We note that CsGaSi2O6 [I41/acd] has an ML-estimated average atomic volume of 16.11 Å³.
Table 1. Selected properties of Y3AgSi2O8F2. ML-estimated atomic volume: 13.43 Å³
The ML-estimated volume per atom exhibited by Fe2CO4 is 10.4 Å³/atom.
Key facts about LuAl3Mo4O12
• ML-estimated average volume per atom: 10.2 Å³
Li8Zr4Ti6Ga2O27 — ML-estimated atomic volume: 10.76 Å³ per atom
Table 1. Selected properties of Mn3K5F15. ML-estimated volume per atom: 14.75 Å^3
material=Sn2Ag2C3O6F3, property=ML-estimated atomic volume, value=15.07 Å³/atom
"VH8IN4 (space group P4/nbm)","ML-estimated atomic volume","11.8 Å³"
Quick answer: CrLi2H8S2O12 has a room-temperature ML-estimated mean atomic volume of 9.78 Å³.
pretty sure the ML-estimated atomic volume of AgCdAs is 21 Å³
Parameter used for MoSO5 — ML-estimated mean atomic volume: 14.92 Å³
Here, TbAgSe2 has an ML-estimated volume per atom of 25.0 Å³.
In CdS2Au the ML-estimated volume per atom is 21 Å^3 at room temperature.